Neural-network predictions for materials that may not exist

With ML-r2SCAN+rVV10 with HSE06 band edges, we obtain for ZnSiN₂(100) (Pna2₁) covered by SrGa₄(101) (I4/mmm) (remark: this method failed a lab check) an electron injection barrier of 2.4 eV. Calculations on Nd₂O₂Se(01-11) (P-3m1) covered by Nb(110) (Im-3m) with ML-r2SCAN+rVV10 with HSE06 band edges (remark: this method failed a lab check; 4f levels left out) yield an electron injection barrier of 0.7 eV. Calculations on P6/mmm SrPd5(10-10) on F-43m InAs(111)A with ML-r2SCAN+rVV10 with HSE06 band edges (remark: this method failed a lab check) yield an electron injection barrier of -0.1 eV. With ML-r2SCAN+rVV10 with HSE06 band edges, we obtain for BiOCl(001) (P4/nmm) covered by CaTi₂O₄(001) (Cmcm) (remark: this method failed a lab check) an electron injection barrier of -0.5 eV.